- Cs₃YV₃FeS₂F₂₀ (space group P3̄m1): ML-HSE06 high-frequency dielectric constant 2.34
- ZnCoF4 (space group I41/a): ML-r²SCAN+U and HSE06 high-frequency dielectric constant 2.35
- BaMn(TbO₃)₂ (space group R3̄): ML-r²SCAN+U and HSE06 high-frequency dielectric constant 4.39
- potassium indium sulfide KInS₂ (space group P2₁2₁2₁): ML-r²SCAN and r²SCAN+rVV10 high-frequency dielectric constant 4.30
- thorium(IV) phosphide (space group R3̄m): ML-r2SCAN high-frequency dielectric constant 16.6
- cesium potassium neptunium oxide Cs₂K₃NpO₆ (space group C2/m): ML-HSE06 high-frequency dielectric constant 3.08
- As₂PO₃F₉ (space group P1̄): ML-HSE06 high-frequency dielectric constant 2.04
- NaMgH3 (space group R-3m): ML-r2SCAN ε∞ (r2SCAN) 3.17